Estimates, from a fitted model

KIF4 (RT): ML-estimated melting point = 568 K
strontium gallium cobalt sulfide (Sr2Ga2CoS6) (RT): ML-estimated melting point = 1395 K